Learned estimates of DFT results (not simulated directly)

When the hexagonal F4H3U14 (0001) surface (#174) is calculated with ML-r2SCAN, the surface energy is 1.09 J m⁻².
When monoclinic Ga2In8Zn (#12) is calculated with ML-r2SCAN, the K0 is 42.6 GPa.
When R-3m NaErS2(0001) on Pmn21 Cu2CdGeS4(110) is calculated with ML-r²SCAN+rVV10 with HSE06 band edges (remark: 4f levels left out), the band offset VBM(NaErS2) − VBM(Cu2CdGeS4) is 0.51 eV.
When triclinic Au2Br2Cl28Na8Te5 (#2) is calculated with ML-r²SCAN+rVV10, the conduction-band effective mass is 3.8 m_e.
When In0.5Ga0.5As0.875Sb0.125/AlAs1−xSbx (x = 0.1875) on a (001) GaSb substrate is calculated with ML-HSE06 + SOC (remark: this method failed a lab check), the band offset VBM(In0.5Ga0.5As0.875Sb0.125) − VBM(AlAs0.8125Sb0.1875) is 0.29 eV.
We ran ML-r²SCAN with HSE06 band edges on TiC on Si(001) (remark: this method failed a lab check) and found that its n-type SBH is 0.31 eV.
When a-Ga39S38Si23 is calculated with ML-HSE06 (remark: a learned potential made the glass), the estimated Eg excluding tail states is 2.33 eV.
We ran ML-r2SCAN on the (10-11) surface of Ra3Y4O9 (R32) (from the bulk band edges) and found that its valence band maximum below the vacuum level is 4.60 eV.
We ran ML-r²SCAN+rVV10 with HSE06 band edges on 1L α-In2Se3 (tetrahedral In down) supported on Mo(110) (remark: this method failed a lab check) and found that its n-type SBH is 0.50 eV.
We ran ML-BEEF-vdW, on RPBE's structures on the tetragonal Nb2O6RbTa2 (001) surface (#123) and found that its ΔE_CO* (BEEF-vdW) is -0.59 eV.
We ran ML-r2SCAN on the (001) surface of ScFe2Pt (P4/mmm) and found that its vacuum work function is 3.77 eV.
When the (101) surface of BaLaCuThS5 (Fmmm) is calculated with ML-r2SCAN, the valence band maximum below the vacuum level is 5.15 eV.
When hexagonal AgCr2CuO4 (#187) is calculated with ML-r²SCAN+U, with HSE06's ε∞, the static dielectric constant is 8.9.
We ran ML-r2SCAN on tetragonal Ga2LaRhRu (#119) and found that its estimated VBM–CBM gap is 0.00 eV.
We ran ML-r²SCAN+rVV10 on a-ZnO-MgO-Ga2O3-SiO2 (molar ratio 56.2:20.5:8.1:15.1) (remark: a learned potential made the glass) and found that its density is 4.49 g/cm3.
We ran ML-r2SCAN on one platinum and one titanium atom with their lattice sites swapped in tetragonal HfPt9Ti2 (#98) (charge: 0) and found that its site-exchange energy for two neighboring atoms is 1.93 eV.
When the Mg(0001)/Al2O3(01−12) (corundum structure) interface is calculated with ML-r²SCAN+rVV10 (remark: this method failed a lab check), the interface separation energy is 0.94 J m⁻².
We ran an ML model of a learned potential on a-MgO-Ta2O5 (molar ratio 94.2:5.8) and found that its density is 3.98 g/cm3.
When the Na(110)/MoSi2(001) (molybdenum disilicide type) interface is calculated with ML-r²SCAN+rVV10 (remark: this method failed a lab check), the interface separation energy is 1.42 J m⁻².
We ran ML-r²SCAN+rVV10 on the Ti(0001)/VB(111) (CrB type) interface (remark: this method failed a lab check) and found that its interface separation energy is 5.24 J m⁻².
When samarium replacing mercury (SmHg) in tetragonal ordered Mg0.25Hg0.25Cd0.5S (#121) is calculated with ML-HSE06 (remark: further charges may be stable; 4f levels left out), the E(+/0) - E_VBM is 2.20 eV.
When orthorhombic AcLiS2 (#36) (temp. 300 K) is calculated with ML-r²SCAN+rVV10, the lattice thermal conductivity κl in the absence of isotopic disorder is 2.98 W m⁻¹ K⁻¹.
When monoclinic LaNaSe4Sr2 (#10) is calculated with ML-r2SCAN, the ΔHf is -2.18 eV per atom.
We ran ML-r²SCAN+rVV10 on amorphous As48Ga24Zn17Sn11 oxide (remark: a learned potential made the glass) and found that its density is 4.87 g/cm3.
We ran ML-r²SCAN+rVV10 with HSE06 band edges on OsAs2(010) on top of triclinic HfZrO4(001) [baddeleyite (001)] and found that its band offset VBM(OsAs2) − VBM(HfZrO4) is 2.64 eV.
When a dilute Sn dopant in tetragonal Si (#141) is calculated with ML-r2SCAN, the solution enthalpy referenced to the pure solute element is 1.27 eV.
We ran ML-HSE06 on the orthorhombic AlCu3K2Te4 (010) surface (#21) (from the bulk band edges) and found that its valence band maximum below the vacuum level is 2.56 eV.
We ran ML-r2SCAN on the orthorhombic BaIO2Sb (110) surface (#63) and found that its surface energy is 0.40 J m⁻².
When the monoclinic Cu2Li2NaO4 (001) surface (#12) is calculated with ML-r2SCAN, the surface energy is 0.49 J m⁻².
We ran ML-r2SCAN on cubic O6SbTl3 (#216) and found that its estimated VBM–CBM gap is 0.06 eV.
We ran ML-HSE06 + SOC on MgSe/Hg0.1875Cd0.125Mg0.6875Se on Zn0.25Cd0.75Se(001) (remark: this method failed a lab check) and found that its band offset VBM(MgSe) − VBM(Hg0.1875Cd0.125Mg0.6875Se) is -0.45 eV.
When Co in hcp Co at 750 K is calculated with ML-r2SCAN, the intergranular segregation free energy is -0.10 eV.